Surrogate-model predictions

At the surrogate r2SCAN+rVV10 level, Pm-3n W(111) on I4/mmm TiGa3(101) shows an interface separation energy of 4.74 J/m2.
According to surrogate r2SCAN+rVV10, the I4/mcm Ta2Ni (110)/I-42d SiO2 (101) interface (remark: this method failed a lab check: work of separation) has an interface separation energy of 3.25 J/m2.
At the surrogate r2SCAN+rVV10 level, Fm-3m LaSe(100) on Pm-3m TbMg(110) shows an interface separation energy of 1.04 J/m2.
According to surrogate r2SCAN+rVV10, the Pmn21 Cu3PSe4 (010)/C2/c GdNbO4 (110) interface has an interface separation energy of 0.56 J/m2.
According to surrogate r2SCAN+rVV10, Fm-3m PtSn2(110) on P63/mmc La(0001) has an interface separation energy of 2.47 J/m2.
At the surrogate r2SCAN+rVV10 level, the rock salt-structured SrO (110)/Ca (001) interface (remark: this method failed a lab check: a work of adhesion's change between two substrates) shows a work of interfacial separation per unit area of 1.29 J/m2.
At the surrogate r2SCAN+rVV10 level, P4/mmm FeNi(100) on Fm-3m Rb2PtCl6(111) (remark: this method failed a lab check: work of separation) shows an interface separation energy of 1.33 J/m2.
At the surrogate r2SCAN+rVV10 level, the R32 Ni3Se2 (01-12)/I4/mmm Mn2Au (110) interface shows an interface separation energy of 1.72 J/m2.
At the surrogate r2SCAN+rVV10 level, the R-3m Bi (01-12)/I4/mcm Fe2B (211) interface shows an interface separation energy of 2.06 J/m2.
At the surrogate r2SCAN+rVV10 level, the Fd-3m Si (110)/P4mm BaTiO3 (100) interface shows an interface separation energy of 1.48 J/m2.
According to surrogate r2SCAN+rVV10, the I4/mcm Pt3Ge (101)/C2/m Pt3Si (11-1) interface has an interface separation energy of 3.52 J/m2.
At the surrogate r2SCAN+rVV10 level, the P63/mmc Ti (0001)/P-3m1 Sb2Te (0001) interface shows an interface separation energy of 2.3 J/m2.
According to surrogate r2SCAN+rVV10, P-3m1 Ta2C(0001) on P6/mmm VB2(10-11) has an interface separation energy of 5.19 J/m2.
According to surrogate r2SCAN+rVV10, the P-62m Pt2Ge (10-10)/I41md NbAs (001) interface has an interface separation energy of 4.35 J/m2.
At the surrogate r2SCAN+rVV10 level, the Fd-3m YRh2 (110)/F-43m GaP (100) interface (remark: this method failed a lab check: work of separation) shows an interface separation energy of 3.31 J/m2.
At the surrogate r2SCAN+rVV10 level, the I41/amd Mo2N (100)/Pm-3m LuMg (100) interface shows an interface separation energy of 3.04 J/m2.